Machine-learning estimates, not calculations

With estimated r2SCAN+rVV10, we obtain for P4/mbm Nb3Si2(111) on P42/mnm IrO2(100) a work of separation of 4.65 J/m^2.

Calculations on Ba(110) deposited on TiSi(210) with estimated r2SCAN+rVV10 (remark: this method has passed no lab check, and failed one on pairs that react) yield a work of separation of 1.6 J/m^2.

Calculations on orthorhombic Sr3GeO(010) with an α-GaF3(01-12) overlayer with estimated r2SCAN+rVV10 yield a work of separation of 2.32 J/m^2.

With estimated r2SCAN+rVV10, we obtain for CuAu(101) on LaAlO3(11−20) (rhombohedral perovskite structure) (remark: this method failed a lab check: a work of adhesion's change between two substrates) a work of separation of 1.16 J/m^2.

Calculations on cubic ScS(100) with a face-centered cubic Au(111) overlayer with estimated r2SCAN+rVV10 yield a work of separation of 1.82 J/m^2.

Calculations on hexagonal Co(0001) with a cubic LaH2(111) overlayer with estimated r2SCAN+rVV10 yield a work of separation of 2.45 J/m^2.

With estimated r2SCAN+rVV10, we obtain for tetragonal AlInP2(100) [zincblende (110)] with a hexagonal Tc(10-11) overlayer (remark: this method failed a lab check: work of separation) a work of separation of 3.2 J/m^2.

With estimated r2SCAN+rVV10, we obtain for Fm-3m Ag(100) on Pm-3m ZrIr3(100) a work of separation of 3.76 J/m^2.

Calculations on tetragonal Pd4Se(100) with an orthorhombic Y4C5(010) overlayer with estimated r2SCAN+rVV10 yield a work of separation of 3.4 J/m^2.

Calculations on cubic Ca(111) with a tetragonal Nb4O5(201) overlayer with estimated r2SCAN+rVV10 yield a work of separation of 1.8 J/m^2.

With estimated r2SCAN+rVV10, we obtain for Na(110) deposited on BaO-terminated BaSnO3(001) (remark: this method failed a lab check: a work of adhesion's change between two substrates) a work of separation of 0.53 J/m^2.

With estimated r2SCAN+rVV10, we obtain for cubic Ti2C(111) with a MAX-phase Zr2InN(0001) overlayer a work of separation of 4.5 J/m^2.